Crystal & Theory & Remark & Valence band offset ΔEv (positive if lower in Al0.0625Ga0.9375As) [eV] \\
\hline
Si0.71875Ge0.28125/Al0.0625Ga0.9375As on GaAs(110) & ML-HSE06 + spin-orbit coupling & this method failed a lab check & 0.15 \\